# Estimates from a network trained on simulations for materials that may not exist (not first-principles results)

Formula & Space group & Functional & Interband contribution to ε2 at 1.5 eV \\
\hline
La₄As & #87 & ML-r2SCAN & 29.2 \\
ZrAlB₄ & #71 & ML-r2SCAN & 15.9 \\
Sc2CuC & P-1 & ML-r2SCAN & 15.1 \\
Ni₄CuGa₃ & #65 & ML-r2SCAN & 15.6 \\
Mg2Ir2In & R-3m & ML-r2SCAN & 24.5 \\
Y₁₅BeGa₃Ag₁₂Ir & #65 & ML-r2SCAN & 12.4 \\
TiRhPtZn & I-4m2 & ML-r2SCAN & 22.7 \\
Tc12RhSi3 & P-4 & ML-r2SCAN & 51.3 \\
Nb2CoRu5C2 & P4/mbm & ML-r2SCAN & 33.5 \\
La₂As₂Ir₂RuRhO₅ & #194 & ML-r2SCAN & 7.9 \\
BaInSiI & #129 & ML-r²SCAN+rVV10 & 3.85 \\
ScPd14Ir & P4/mmm & ML-r2SCAN & 30.5 \\